SnNi6FeAlLu [I4/mmm, tetragonal] by ML-DFT (r2SCAN) → bare intraband plasma frequency ħω_p 3.21 eV
SnBaSb2 [I4/mcm, tetragonal] by ML-r2SCAN+rVV10 → bare intraband plasma frequency ħω_p 1.63 eV
Cr8CoNiAu2C4 [R3m] by ML-DFT (r2SCAN) → bare intraband plasma frequency ħω_p 2.36 eV
AlNb22Sr3AsO33 [P3m1, trigonal] by ML-DFT (r2SCAN) → bare intraband plasma frequency ħω_p 1.55 eV
Zn5Ce4Ca [P4/mmm, tetragonal] by ML-DFT (r2SCAN) → bare intraband plasma frequency ħω_p 2.64 eV
ZnPtMg [P-62m, hexagonal] by ML-DFT (r2SCAN) → bare intraband plasma frequency ħω_p 6.02 eV
IrZn3Zr2 [Fmmm, orthorhombic] by ML-DFT (r2SCAN) → bare intraband plasma frequency ħω_p 3.67 eV
YPt2As4 [I4/mmm] by ML-DFT (r2SCAN) → bare intraband plasma frequency ħω_p 3.78 eV
CuCa2N2 [I4/mmm, tetragonal] by ML-r2SCAN+rVV10 → bare intraband plasma frequency ħω_p 2.00 eV
Ba2Al2CuAu [I-43m] by ML-r2SCAN+rVV10 → bare intraband plasma frequency ħω_p 2.92 eV
YRh2Sb2 [P-31m] by ML-DFT (r2SCAN) → bare intraband plasma frequency ħω_p 4.21 eV
PdNiTi2 [Pm, monoclinic] by ML-DFT (r2SCAN) → bare intraband plasma frequency ħω_p 3.18 eV
BiNi2Mg [P-3, trigonal] by ML-r2SCAN+rVV10 → bare intraband plasma frequency ħω_p 3.73 eV
Ca2SiNiGe3Rh3 [P4/mbm, tetragonal] by ML-DFT (r2SCAN) → bare intraband plasma frequency ħω_p 3.90 eV
AlCu2Pd5 [Pbam, orthorhombic] by ML-DFT (r2SCAN) → bare intraband plasma frequency ħω_p 4.43 eV
MnSc2Mg [P4/mmm, tetragonal] by ML-DFT (r2SCAN) → bare intraband plasma frequency ħω_p 3.65 eV